Estimates, from a fitted model

Columns: ML-estimated fundamental band gap [eV]; ML-estimated bulk modulus B [GPa]; ML-estimated highest phonon frequency [cm-1]; ML-estimated Debye temperature [K]; ML-estimated zero-frequency dielectric constant
Cs0.12K2.88NaFeCl6 | 3.20, 22.0, 277, 231, 6.2
LiEuPSe2S2 | 2.20, 30.6, 543, 217, 10
NaInTl2Cl6 (sodium indium thallium chloride) | 3.57, 20.0, 280, 151, 15
Li2Be4Y4O11 (lithium beryllium yttrium oxide) | 6.56, 125, 902, 600, 14
CrFe0.99Mn0.01Bi2O6 | 2.03, 114, 678, 336, 54
K2Hg0.6Cd2.4Sn2S8 | 2.47, 23.6, 379, 185, 10
Na2SiSeS2 | 3.23, 26.6, 575, 251, 8
Ba2As1.21Dy0.79S5 (P21, monoclinic) | 2.26, 41.3, 398, 240, 16